| Compound | Symmetry | Method | Rms Fermi velocity [×10⁵ m/s] |
|---|---|---|---|
| orthorhombic In9Zn2La3 | Immm | ML-r²SCAN | 5.76 |
| YRhAgAl | F-43m | ML-r²SCAN | 6.17 |
| monoclinic Ru5Cr | C2/m | ML-r²SCAN | 4.24 |
| tetragonal Ga4AuIr3La2 | P-4m2 | ML-r²SCAN | 4.20 |
| Mg8AgIn2 | P4/mmm | ML-r²SCAN | 9.8 |
| cubic InPm2Te | Fm-3m | ML-r²SCAN | 5.13 |
| orthorhombic Al3Nb3C4 | Fmmm | ML-r²SCAN | 4.60 |
| hexagonal WPt2 | P-62m | ML-r²SCAN | 4.47 |
| Ho5Ru19P12 | P-62m | ML-r²SCAN | 2.37 |
| tetragonal RuIrCoSc3 | P4/mmm | ML-r²SCAN | 5.72 |
| Ra2IrO4 | I4/mmm | ML-r²SCAN | 3.55 |
| tetragonal Ga3IrCa | I4mm | ML-r²SCAN | 6.91 |
| tetragonal Zr4Sb3P2S6 | P4/mmm | ML-r²SCAN | 6.37 |
| Fe9ZnSn2 | I4/mmm | ML-r²SCAN | 5.01 |
| triclinic Pt8Pd7Sn3Fe2Tm3 | P1 | ML-r²SCAN | 3.71 |
| tetragonal Al4Co5As5Pt2 | P4/mmm | ML-r²SCAN | 4.30 |
| monoclinic IrRhYb2O6 | Cm | ML-r²SCAN | 0.551 |
| Ni2Sc3Al2O3 | I4/mmm | ML-r²SCAN | 4.80 |
| orthorhombic Ir2NbTi | Amm2 | ML-r²SCAN | 3.97 |
| monoclinic VLa6O5 | C2/m | ML-r2SCAN+rVV10 | 3.32 |
| orthorhombic Sr2SiBAs3Pt6 | Amm2 | ML-r²SCAN | 4.53 |
| hexagonal Zr2SGa | P6_3/mmc | ML-r²SCAN | 4.53 |
| monoclinic Nb4NiC2S4 | P2/m | ML-r²SCAN | 3.82 |
| Sr2PtCu3 | R-3m | ML-r²SCAN | 5.82 |